Formula; Space group; Case; Functional; Result
Ca3ThTiO7; Imm2; -; ML-r²SCAN; mean lattice thermal conductivity with one isotope of each element at 300 K by the Boltzmann equation in r2SCAN 2.7 W/(m K)
CaZr4(VO4)6; R-3; at 300 K; ML-r2SCAN+U; isotopically pure lattice thermal conductivity 1.2 W/(m K)
AgBTeS; Cc; at 300 K; ML-r2SCAN+rVV10; isotopically pure lattice thermal conductivity 1.2 W/(m K)
LiCl; R-3; at 300 K; ML-r2SCAN+rVV10; isotopically pure lattice thermal conductivity 3.1 W/(m K)
Ca2V3O8; P6_3; at 300 K; ML-r2SCAN+U; isotopically pure lattice thermal conductivity 2.9 W/(m K)
BaCaCr4Te8; Pmmn; at 300 K; ML-r2SCAN+rVV10; isotopically pure lattice thermal conductivity 1.4 W/(m K)
Si2Te3; P6_122; at 300 K; ML-r2SCAN+rVV10; isotopically pure lattice thermal conductivity 0.7 W/(m K)
ErOF; F-43m; temperature: 300; ML-r²SCAN; mean lattice thermal conductivity with one isotope of each element at 300 K by the Boltzmann equation in r2SCAN 13 W/(m K)
LaMg2GaO5; P2/m; at 300 K; ML-r²SCAN; isotopically pure lattice thermal conductivity 4 W/(m K)
Ba2Sc2Se5; P-1; at 300 K; ML-r2SCAN+rVV10; isotopically pure lattice thermal conductivity 1.2 W/(m K)
W5I4Br6; P2_1/c; at 300 K; ML-r2SCAN+rVV10; isotopically pure lattice thermal conductivity 0.5 W/(m K)
YNbF6; P312; -; ML-r²SCAN; mean lattice thermal conductivity with one isotope of each element at 300 K by the Boltzmann equation in r2SCAN 2.0 W/(m K)
SrBeSe2; R-3m; at 300 K; ML-r2SCAN+rVV10; isotopically pure lattice thermal conductivity 5 W/(m K)
Li5Be10B5Te8O12; Pnma; at 300 K; ML-r²SCAN; isotopically pure lattice thermal conductivity 5 W/(m K)
MgHg3Te4; I-42m; temperature: 300; ML-r2SCAN+rVV10; mean lattice thermal conductivity with one isotope of each element at 300 K by the Boltzmann equation in r2SCAN 0.5 W/(m K)
Sr3MoO6; R-3; -; ML-r²SCAN; mean lattice thermal conductivity with one isotope of each element at 300 K by the Boltzmann equation in r2SCAN 5 W/(m K)